# Estimates from a network trained on simulations for real and hypothetical materials

ML-DFT (r2SCAN) gives Ba9Ti2Te3Ru6Rh6 [R-3c] a bare plasma frequency ωpl of 1.81 eV.

ML-r2SCAN+rVV10 gives Rb4Ru6BCl17 [P-1] a mh* of 18.5 m0.

ML-DFT (r2SCAN) predicts that amorphous Al51In49 oxide (remark: a learned potential made the glass) has a static dielectric constant of 12.1.

ML-hybrid DFT (HSE06) gives the (100) surface plane of Mn2CrS3 [#72] (from the bulk band edges) a valence band maximum below the vacuum level of 6.22 eV.

ML-DFT (r2SCAN) predicts that the (0001) surface plane of TiVZnC [#164] has a hydrogen adsorption energy calculated with the r²SCAN functional of -1.28 eV.

ML-hybrid DFT (HSE06) gives amorphous Y–Si–Ta–Al–O (14.8 at.% Y, 11.3 at.% Si, 6 at.% Ta, 3.2 at.% Al and 64.7 at.% O) (remark: a learned potential made the glass) a predicted bandgap energy with band tails included of 5.29 eV.

ML-DFT (r2SCAN) gives Rb3B3O4(OH)4·2H2O [#36] an average electron effective mass of 0.53 m0.

ML-DFT (r2SCAN) predicts that ZrCr2 on Ga2AsP(110) has an interface energy per unit area of -0.14 J m⁻².

ML-r2SCAN+rVV10 gives Cs4KNa3Ga8Cl32 [P1] a mh* of 19.6 m0.

ML-r2SCAN+rVV10 with HSE06 band edges predicts that the point defect H_i in Li2WS4 [#111] (in the growth that favours it most) (remark: further charges may be stable) has a ΔHf (EF = E_VBM + Eg/2) of 1.55 eV.

ML-hybrid DFT (HSE06) gives KAlCr3CdSbO10 [#1] a high-frequency dielectric constant ε∞ of 3.69.

ML-DFT (r2SCAN) predicts that CaNiPd6 [#225] has an enthalpy of formation of -0.20 eV/atom.

ML-r2SCAN+rVV10 predicts that amorphous Hf–Zr–Sr–Y–O (13.1 at.% Hf, 11.7 at.% Zr, 7.3 at.% Sr, 4.4 at.% Y and 63.5 at.% O) (remark: a learned potential made the glass) has a ΔEf of -3.67 eV/atom.

ML-DFT (r2SCAN) gives C7H5N3O [P21/c] a predicted VBM–CBM gap of 2.81 eV.

ML-r2SCAN+rVV10 predicts that a dilute Cu solute in P [Cmce] has an impurity solution energy relative to its pure element of 0.99 eV.

ML-r2SCAN+D3 predicts that amorphous As26Ga6S31Te37 (remark: a learned potential made the glass) has a predicted gap without tail states of 1.21 eV.

ML-r2SCAN with HSE06 band edges predicts that the IrTe2/AlN(0001) interface (remark: this method failed a lab check) has a barrier height ΦBn of 2.03 eV.

ML-hybrid DFT (HSE06) predicts that SrSCl [Cmce] has a predicted VBM–CBM gap of 2.98 eV.

ML-r2SCAN+rVV10 predicts that CsBa2BO3F5 [P-1] has a predicted VBM–CBM gap of 2.78 eV.

ML-DFT (r2SCAN) gives amorphous Si73Al14Y13 oxynitride with 11% N (remark: a learned potential made the glass) a predicted bandgap energy with band tails included of 4.02 eV.

ML-HSE06 with spin–orbit coupling gives the interface of In0.6875Al0.3125As0.75Sb0.25 with In0.125Ga0.875As on a (001) GaSb substrate (remark: this method failed a lab check) a band offset VBM(first layer) − VBM(second layer) of -0.21 eV.

ML-r2SCAN with HSE06's shift gives amorphous Al–Hf–La–Sr–O (16.6 at.% Al, 11.6 at.% Hf, 6.2 at.% La, 4.2 at.% Sr and 61.5 at.% O) (remark: a learned potential made the glass; this method failed a lab check) a predicted optical band gap Eg from the Tauc plot of 5.76 eV.

ML-HSE06 with spin-orbit coupling where it matters, averaged at 300 K, over all directions gives ordered BeSnAs0.5P1.5 [#5] a HSE06 mean hole effective mass mh* of 0.35 m0.

ML-hybrid DFT (HSE06) predicts that CaV2O6 [Cmce] has a high-frequency dielectric constant ε∞ of 3.28.